* Mn3Ni18Pd2I (Pmm2): ML-DFT (r2SCAN) modulus of hydrostatic compression 153 GPa
* ordered Zn₀.₅Hg₀.₅S (I4̄2d): ML-DFT (r2SCAN) effective hole mass parallel to the ab plane 0.82 m0
* MnS₂Y₆ (P6̄2m): ML-r2SCAN+rVV10 (ρλ)_max (worst transport axis) 70 ×10⁻¹⁶ Ω m²
* ScMo2Ga4 (I4/mmm): ML-DFT (r2SCAN) (ρλ)_max (worst transport axis) 20.8 ×10⁻¹⁶ Ω m²
* LaMg₈ (Pm): ML-DFT (r2SCAN) optical dielectric constant (imaginary part, 633 nm) 18.7
* BN(100) [F4̄3m] deposited on B₆As(101̄1) [R3̄m]: ML-r2SCAN+rVV10 with HSE06 band edges barrier height for electrons going from B₆As to BN 1.51 eV
* Ba6N2Te3 (R-3c): ML-r2SCAN+rVV10 shifted to the HSE06 gap refractive index at 589 nm 2.72
* As₄Ca₃P₈Sc₄Se (P2/m): ML-DFT (r2SCAN) elastic tensor component C11 131 GPa
* Nb₈O₃₂OsV₇ (P1): ML-hybrid DFT (HSE06) net magnetization 0.137 T
* Co₅Th (P6/mmm): ML-DFT (r2SCAN) longitudinal speed of sound 4.55 km s⁻¹
* CaFe₅Ni₄O₁₅ (R3̄m): ML-r2SCAN+U spin polarisation P(EF) 100 %
* P4O10 (R3c): ML-r2SCAN+rVV10 effective hole mass parallel to the ab plane 9.1 m0
* (Ta₂O₅)₀.₅₉₅(B₂O₃)₀.₂₀₇(ZnO)₀.₁₉₈ glass: ML-r2SCAN with HSE06's shift (remark: a learned potential made the glass; this method failed a lab check) refractive index at 633 nm 1.990
* Ni₇Zr (Fm3̄m): ML-DFT (r2SCAN) reflection dip wavelength λ_dip 460 nm
* CsK5I6 (C2/m): ML-r2SCAN+rVV10 shifted to the HSE06 gap optical absorption edge at 1 μm⁻¹ (direct transitions only) 5.00 eV
* As₆Ba₁₈Ir₂OsZn₃ (C2/m): ML-r2SCAN+rVV10 ρ_calc 5.34 g/cc
* amorphous Ti0.39Nb0.38Zr0.19Te0.04O2.19: ML-r2SCAN+rVV10 (remark: a learned potential made the glass) mean cation coordination number 5.76
* Co₂CuIn₄Rh₃Sb (P222): ML-DFT (r2SCAN) imaginary dielectric function ε2 (interband only) at 0.75 eV 38.8
* GaInRb₂Te₁₂Tl₂ (P4₃2₁2): ML-r2SCAN+rVV10 predicted change in the smallest direct energy gap per unit volumetric strain 1.38 eV
* Al₂La₈Si (C2/m): ML-DFT (r2SCAN) electrical resistivity times electron mean free path (ρ·λ) for transport along the best axis 23.4 ×10⁻¹⁶ Ω m²
* AgBaFeGe₂ (I4̄m2): ML-DFT (r2SCAN) DOS at EF 0.434 per eV per atom
* CuSb₂Ti₆ (P6̄2m): ML-DFT (r2SCAN) maximum sphere-projected spin moment 0.47 μB
* Ba₅O₈Se (P2₁/c): ML-r2SCAN shifted to the HSE06 gap birefringence at 589 nm 0.027
* C₃La₆S₂Se (C2/m): ML-DFT (r2SCAN) average elastic wave velocity vm 3.14 km s⁻¹